Surrogate-model predictions

crystal, system, theory, energy gain upon Co_i(+2) + O_i(0) → Co_i–O_i(+2) [eV]
monoclinic HfO2, complex of a single Co interstitial and interstitial O at nearest-neighbour separation, surrogate HSE06, 0.24